Estimates, from a fitted model

ML-estimated Debye temperature [K]
RhB2Nb1.2Mo0.8: 549
Ni5SeP: 352
Rb3EuSc3Al2Se10: 196
Sr2Pt2Au: 199
TiSiMo (space group Pnma): 534
YbIrC2 (space group Amm2): 282
BaNi2Al9: 429
Y4Se2SN2: 302
Fe3Pt0.5C0.5: 344
SbSCCl4N: 145
VBiSe: 186
Ag2HgBr4: 92.3
LiNiV0.05P0.95O4: 640
Ce3Pd4Ge4: 256
Al0.98Si0.02: 440
CrMo2: 482